Estimated by a model fitted to DFT

crystal  method  work of interfacial separation [J/m²]
HfSi (001) [Pnma] on top of Ti$_2$N (111) [P4$_2$/mnm]  surrogate r2SCAN+rVV10  3.17
NbP (101) [I4$_1$md] on top of Ru (10$\bar{1}$1) [P6$_3$/mmc]  surrogate r2SCAN+rVV10  4.88